Machine-learning estimates, not calculations

| Compound | Method | Work of separation [J/m²] |
|---|---|---|
| rhombohedral Zr3O(0001) on tetragonal Mo5Ge3(101) | estimated r²SCAN+rVV10 | 4.23 |
| cubic KZnF3(110) on hexagonal InGaO3(11-20) | estimated r²SCAN+rVV10 | 1.18 |
| Fm-3m Li2Te(110) on I4/mmm Na2HgO2(001) | estimated r²SCAN+rVV10 | 0.36 |
| R-3m SrZrN2(10-14) on P41212 SiO2(001) | estimated r²SCAN+rVV10 | 2.67 |